Task: estimate the ML-DFT-r2SCAN result for ErMoO4F (P-1).
Answer: stiffness matrix element C$_{66}$ 31.9 GPa

Task: estimate the ML-DFT-r2SCAN result for Ag1 Ca1 Y1 (No. 107).
Answer: stiffness matrix element C$_{66}$ 21.8 GPa